ML estimates for possibly hypothetical materials (not simulated directly):

Task: estimate the ML-r2SCAN result for non-crystalline La/Al/B-doped SiO2 (13 cation % La, 8 cation % Al and 2 cation % B) (remark: a learned potential made the glass).
Answer: static k value 6.1

Task: estimate the ML-r2SCAN result for a largely disordered LuTi/a-ZrO2 stack (remark: a learned potential made the glass).
Answer: unrelaxed work of separation 5.2 J/m2